Output of a DFT surrogate for real and hypothetical materials (not first-principles results):

According to ML-r²SCAN, Ag₄Al₂Rh₉Sc₂Ti (#119) has an ωp of 4.1 eV.
At the ML-r²SCAN level, SrY4Al (P4/mmm) shows an ωp of 2.1 eV.